# Predictions of a model fitted to DFT for materials that may not exist (not simulated directly)

KGaGeO4 (P31c); ML-r2SCAN; predicted band gap 4.02 eV
FeZr4N6 (C2/m); ML-r2SCAN; predicted band gap 0.05 eV